Estimated by a model fitted to DFT

We ran estimated HSE on Mn_i migration in hafnium dioxide (Pca2_1) (polar orthorhombic, q=+2) and found that its migration barrier is 2.82 eV. We ran ML-predicted r²SCAN on I migration by the interstitial mechanism in C (Fd-3m) (diamond-cubic, charge +1) and found that its migration barrier is 5.91 eV. When V_Y–Be_i in bixbyite yttrium(III) oxide is calculated with ML-estimated HSE, the binding energy Eb for neutral defects (positive if bound) is 7.98 eV. When the Cl–vacancy pair moving on the N sublattice in titanium mononitride is calculated with ML-r²SCAN, the migration barrier is 3.51 eV.